* Hf2NSc(40-1) surface in C2/m, No. 12: ML-r²SCAN γ_surf 1.8 J/m²
* crystalline Mo3TaN4 on top of amorphous HfSiO4: ML-r²SCAN (remark: a learned potential made the glass) work per unit area to separate the interface without relaxation 1.3 J/m²
* CoTe2 bilayer: ML-r2SCAN+rVV10 (remark: this method failed a lab check) work of separation W_sep 0.79 J/m²
* CdTe(110) [F-43m] grown on Ge2Sb2Te5(0001) [P-3m1]: ML-r2SCAN+rVV10 with HSE06 band edges valence-band offset (CdTe minus Ge2Sb2Te5) -0.6 eV
* CsMo3Na2O6 in P-3m1, No. 164: ML-r2SCAN+U (remark: without LO-TO splitting) highest phonon wavenumber at q = 0 (without LO–TO splitting) 638 cm-1
* TaVMoSi6 in P2: ML-PBEsol + spin-orbit coupling ρ(300 K) 50 micro-ohm cm
* TiNi3/SiGe(110) stack: ML-r2SCAN with HSE06 band edges (remark: this method failed a lab check) electron barrier height 0.6 eV
* YPdSb in F-43m, W on Sb's site: ML-r2SCAN with HSE06 band edges (remark: further charges may be stable) ε(0/−) − Ev 0.1 eV
* Pd3Pb/Si(110) stack, with Pd segregated at the interface: ML-r2SCAN with HSE06 band edges (remark: this method failed a lab check) electron barrier height 0.7 eV
* GaAu3 in Cmcm: ML-r²SCAN B0 124 GPa
* Gd21Lu3Mn8O8 in Pm-3m, No. 221: ML-r2SCAN+U heat of formation -1.2 eV/atom
* AgBr8CsGa2 in P-3, No. 147: ML-r2SCAN+rVV10 effective mass of electrons 0.4 m_0